ML estimates for materials that may not exist.

When Ni2BiS3 (Cc) is calculated with ML-r²SCAN+U and PBEsol+U, the elastic constant (C13) is 44 GPa. We ran ML-r²SCAN+U on K2CoCr4O14·2H2O (P-1) and found that its elastic constant (C13) is 18 GPa. When Hf3MgZrSe8 (C2/m) is calculated with ML-DFT (r2SCAN), the elastic constant (C13) is 25 GPa. When NiGeWO6 (P-31c) is calculated with ML-r²SCAN+U, the elastic constant (C13) is 95 GPa. We ran ML-DFT (r2SCAN) on Ca2CuCoBi2 (Pmmm) and found that its elastic constant (C13) is 27 GPa. We ran ML-DFT (r2SCAN) on Li2Ti4Ni3O12 (P212121) and found that its elastic constant (C13) is 107 GPa. We ran ML-DFT (r2SCAN) on SrLaAlTiO6 (R3) and found that its elastic constant (C13) is 114 GPa. When Mg4Pd2PtAg (R-3m) is calculated with ML-DFT (r2SCAN), the elastic constant (C13) is 53 GPa. When NiPd3Sb4 (C2/m) is calculated with ML-DFT (r2SCAN), the elastic constant (C13) is 85 GPa. We ran ML-DFT (r2SCAN) on Sr3Al2In4 (C2/m) and found that its elastic constant (C13) is 16 GPa. When V2IrGe (P4/mmm) is calculated with ML-DFT (r2SCAN), the elastic constant (C13) is 151 GPa. We ran ML-DFT (r2SCAN) on Nb4AlPt3Au (Cm) and found that its elastic constant (C13) is 147 GPa.